A fitted model's guesses for materials that may not exist (not calculations)

formula & space group & case & method & remark & result \\
\hline
junction between Ca$_{0.5}$Pb$_{0.5}$SnO$_3$ and strontium hafnate (substrate: LaInO$_3$(001)) & - & - & an ML model of a dielectric-dependent hybrid with spin–orbit coupling & this method failed a lab check & hole barrier from the first layer into the second 1.05 eV \\
cubic Cd$_2$ZrO$_4$ & Fd$\bar{3}$m & - & ML-r2SCAN+rVV10 & - & bulk modulus 148 GPa \\
Li2Fe2Ru2O9 & P3c1 & neutral O vacancy, O-rich & ML-DFT-r2SCAN & - & defect formation energy 2.77 eV \\
hexagonal gallium(III) phosphite (Ga$_2$(HPO$_3$)$_3$) & P6$_3$/m & - & ML-G0W0 with spin-orbit coupling & - & predicted band gap 8.91 eV \\